Surrogate-model predictions

| compound | system | theory | remark | thermodynamic -4/-6 level above the valence band [eV] |
|---|---|---|---|---|
| orthorhombic Si2N2O | Mn_Si substitutional defect immediately neighbouring a single Si vacancy | estimated HSE06 | shallow levels aren't counted | 5.35 |